crystal & symmetry & case & theory & κ_lat without phonon-isotope scattering [W/m·K] \\
\hline
Al2TeO6 & P-31m & at 300 K & ML-DFT-r2SCAN & 34 \\